Surrogate-model predictions

At the ML-predicted HSE06 level, mobile interstitial Bi carrying total charge -1 in Al2O3 (space group C2/m) (θ-phase) shows a hopping barrier for long-range diffusion of 0.56 eV.